Estimates, from a fitted model

Columns: ML-estimated formation enthalpy per atom [eV/atom]; ML-estimated volume per atom [Å³ per atom]; ML-estimated thermal conductivity [W/m·K]
As2Ca, -0.77 22.9 2.0
AgCs3NiO3, -1.16 25.2 0.77
BaF3K (Pnma, No. 62), -3.69 20.1 1.9
I2Y, -1.46 35.5 3.3
O8SiZr3, -3.63 10.82 5.0
Al2F2O4Re (Pnma, No. 62), -2.87 10.44 6.4
Ag12Fe (I4/mmm, No. 139), 0.09 16.92 78
Ti0.97Sc0.03O2 (I41/amd), -3.27 11.32 9
cesium ditungstate (Cs2W2O7), -2.32 17.43 1.3
H3InS3 (P21/c, No. 14), -0.35 18.42 1.9
EuSiO3 (Pnma), -3.36 14.12 4.2
DyFe4Pd8, -0.30 14.92 26
Al2Tb6Zr3, -0.26 26.4 3.4
AuNa3Se2, -0.95 25.9 1.3
As2MnO4, -1.61 14.86 2.6
Sb3Pd5, -0.51 17.75 15
Gd0.9Eu0.1CoO2.968, -2.61 10.67 4.5
Zr(TeO4)2 (Pnma), -1.79 12.28 5.3
NbSc, -0.04 20.7 28
I13Sc3Sn, -1.12 40.2 0.63
lanthanum difluoride (LaF2), -3.91 16.81 14
HNSr2, -0.74 19.74 2.7
NNa, -0.09 14.57 9
Ga3Sr2, -0.47 26.8 9
B10O24S3, -2.20 10.96 5.9
IrAg2S3, -0.26 18.70 1.1
Br7HfRu, -1.08 29.9 1.0
Tl0.9016Ag0.0184Co2.07S4 (Fd-3m), -0.46 17.87 2.7
Co2Ir2O7 (Fd-3m, No. 227), -0.99 10.41 18
BaCs2MoO7W, -2.46 16.68 1.5
europium orthotantalate (EuTaO4), -3.44 12.57 4.5
O6PbSSe, -1.28 14.15 1.1